Surrogate-model predictions

formula  method  remark  result
TaNi$_3$ (100)/Mo$_3$Si (110) interface  ML-predicted r²SCAN+rVV10  -  ideal work of separation (W$_{sep}$) 4.86 J/m^2
P4/nmm BiOBr(001) on Pa-3 MgSe2(100)  ML-predicted r²SCAN+rVV10  -  ideal work of separation (W$_{sep}$) 0.22 J/m^2
ZnO (11-20)/Al$_4$C$_3$ (0001) interface  ML-predicted r²SCAN+rVV10  -  ideal work of separation (W$_{sep}$) 1.58 J/m^2
Pm-3m Ti3AlC(110) on I4/mmm Ba2ZrS4(001)  ML-predicted r²SCAN+rVV10  this method failed a lab check: work of separation  ideal work of separation (W$_{sep}$) 1.75 J/m^2
K(110) on Hf-ended SrHfO3(101) (orthorhombic perovskite structure)  ML-predicted r²SCAN+rVV10  this method failed a lab check: a work of adhesion's change between two substrates  separation work 0.69 J/m^2
La (001) on top of NaF (001) (rock salt structure)  ML-predicted r²SCAN+rVV10  this method failed a lab check: a work of adhesion's change between two substrates  separation work 0.36 J/m^2
LuMg (100)/ZnSe (110) interface  ML-predicted r²SCAN+rVV10  this method failed a lab check: work of separation  ideal work of separation (W$_{sep}$) 2.31 J/m^2
ScS (100)/hexagonal NbN (10-11) interface  ML-predicted r²SCAN+rVV10  -  ideal work of separation (W$_{sep}$) 2.69 J/m^2
Ca (111)/LaCuOS (001) interface  ML-predicted r²SCAN+rVV10  this method failed a lab check: work of separation  ideal work of separation (W$_{sep}$) 1.99 J/m^2
AlB2-type YSi$_2$ (11-20)/SnTe (111) interface  ML-predicted r²SCAN+rVV10  this method failed a lab check: work of separation  ideal work of separation (W$_{sep}$) 0.6 J/m^2
Pm-3m YMg(111) on Fm-3m Rb2O(111)  ML-predicted r²SCAN+rVV10  this method failed a lab check: work of separation  ideal work of separation (W$_{sep}$) 1.65 J/m^2
CsH (100)/InTaO$_4$ (110) interface  ML-predicted r²SCAN+rVV10  -  ideal work of separation (W$_{sep}$) 1.11 J/m^2
ScAs (100)/Ta$_2$B (001) interface  ML-predicted r²SCAN+rVV10  -  ideal work of separation (W$_{sep}$) 2.52 J/m^2
Pt$_2$Ge (10-10)/Ti$_9$Se$_2$ (010) interface  ML-predicted r²SCAN+rVV10  -  ideal work of separation (W$_{sep}$) 3.24 J/m^2
Zn$_2$SnO$_4$ (010) [spinel (110)]/cubic CdS (110) interface  ML-predicted r²SCAN+rVV10  -  ideal work of separation (W$_{sep}$) 1.4 J/m^2
FePd (001)/CuBr (111)A interface  ML-predicted r²SCAN+rVV10  this method failed a lab check: work of separation  ideal work of separation (W$_{sep}$) 1.45 J/m^2